Surrogate-model predictions for real and hypothetical materials

Calculations on the (101) surface of Y7Zn3 (Amm2) with ML-r2SCAN+rVV10 yield a work function φ of 3.25 eV.
With ML-HSE06, we obtain for Al7K2P9Zn2 (Imm2, no. 44) a predicted band-gap energy of 1.83 eV.
With ML-RPBE, we obtain for an Al5B4Co4SiTa(001) slab (P42/nmc, no. 137) a ΔE_H (RPBE) of -0.47 eV.
Calculations on Mg6Mn5N12Ti (I-4m2, no. 119) with ML-r2SCAN yield a G-modulus of 115 GPa.
Calculations on a two-layer CdMn2O2Cl2 slab with ML-r2SCAN+rVV10 (remark: this method failed a lab check) yield an energy per unit area required to separate the layers of 0.298 J/m².
With ML-HSE06, we obtain for Be3Mg3O2Se4 (I-42d, no. 122) a predicted band-gap energy of 3.88 eV.
Calculations on Mg2ZrPd (Cmcm) with ML-r2SCAN yield a ΔE_f of -0.36 eV atom⁻¹.
With ML-r2SCAN, we obtain for melt-quenched amorphous Si0.44Sc0.29Sr0.27O0.98N0.4 (remark: a learned potential made the glass) a ΔE_f of -2.70 eV atom⁻¹.
With ML-HSE06, we obtain for Br4Cl3OV3 (Cm, no. 8) a predicted band-gap energy of 2.32 eV.
Calculations on the Mg interstitial in Ge (P63/mmc, no. 194) (at the defect's most favorable μ limit) with ML-r2SCAN with HSE06 band edges (remark: further charges may be stable) yield a formation energy ΔE_f with the Fermi level at the center of the bandgap of 2.45 eV.
With ML-r2SCAN+rVV10 with HSE06 band edges, we obtain for the Cu3Au(111)–h-BN monolayer interface (remark: this method failed a lab check) an n-type Schottky barrier height of 3.27 eV.
With ML-r2SCAN, we obtain for CsEuO8S2 (P21/m, no. 11) an electron effective mass m* of 19.3 m_e.
Calculations on a N substitutional on O in FNa5O16Pr4Si4 (I-4, no. 82) (at the defect's most favorable μ limit) with ML-r2SCAN with HSE06 band edges (remark: further charges may be stable) yield a formation energy ΔE_f with the Fermi level at the center of the bandgap of 1.59 eV.
Calculations on a Ge24RhTa11(130) slab (C2, no. 5) with ML-r2SCAN yield a surface energy σ of 1.42 J/m².
Calculations on a Mg substitutional on Cu in CuLa3Se7Sn (P63, no. 173) with ML-r2SCAN+rVV10 with HSE06 band edges (remark: further charges may be stable) yield an ε(0/+) − E_v of 2.06 eV.
With ML-HSE06, we obtain for Ac6PtSb5 (C2/m, no. 12) a predicted band-gap energy of 0.00 eV.
Calculations on NbO(100) with a Nb(100) overlayer with ML-r2SCAN+rVV10 (remark: this method failed a lab check) yield a work per unit area to separate the interface into two free surfaces of 4.51 J/m².
Calculations on chalcopyrite AgAlTe2 with ML-r2SCAN yield a high-frequency dielectric constant ε_∞ (r2SCAN) of 7.63.
Calculations on Ti5Co2Pd4 (Pbam) with ML-r2SCAN yield a ΔE_f of -0.48 eV atom⁻¹.
With ML-HSE06, we obtain for BaMn(AsO4)2 (C2/m) a high-frequency dielectric constant ε_∞ of 3.65.
Calculations on crystalline NiHfN2 in contact with HfO2 with ML-r2SCAN (remark: a learned potential made the glass; this method failed a lab check) yield an effective metal work function of 4.02 eV.
Calculations on Cd7Cr22S40 (P-421m) with ML-HSE06 yield a predicted band-gap energy of 1.26 eV.
With ML-r2SCAN, we obtain for Cu4NTi (P3m1, no. 156) a predicted band-gap energy of 0.00 eV.
With ML-r2SCAN+rVV10, we obtain for Cs8K4Ca3In2Sb6As2 (P-6m2) (remark: without LO-TO splitting) a highest phonon wavenumber at q = 0 (without LO–TO splitting) of 225 cm⁻¹.